LaAl5Zn2Ag3Rh2 (R-3m) / ML-DFT-r2SCAN / ε″ (interband, 1 eV): 32.9
SrPdSi2 (Pmmn, orthorhombic) / ML-DFT-r2SCAN / cohesive energy (E_coh): 4.46 eV atom⁻¹
Y4Pd3Ti (Pmm2) / ML-DFT-r2SCAN / −Re(ε)/Im(ε) at a wavelength of 633 nm: 0.25
Zn4NiAgF12 (P42/m, tetragonal) / ML-DFT-r2SCAN / F_vib including zero-point energy at 50 K: 46.8 meV per atom